Machine-learning estimates, not calculations

[ML-predicted r²SCAN+rVV10] YNi2(111) (Fd-3m) with a NdB6(111) (Pm-3m) overlayer: work of separation = 2.73 J m⁻²
[ML-predicted r²SCAN+rVV10] CrSBr(001) (Pmmn) with an InSb(100) (F-43m) overlayer: work of separation = 0.24 J m⁻²